Properties predicted by machine learning for materials that may not exist (not calculations):

When Zr-terminated CaZrO3 (010) with a Hf (0001) overlayer is calculated with ML-r2SCAN+rVV10 with HSE06 band edges, the n-type Schottky barrier height is 1.33 eV.